# Surrogate-model predictions for materials that may not exist (not calculations)

At the ML-r2SCAN meta-GGA level, tetragonal Ba6Sr20NiO26 (barium strontium nickel oxide) (I4mm) shows a r2SCAN high-frequency relative permittivity of 3.76.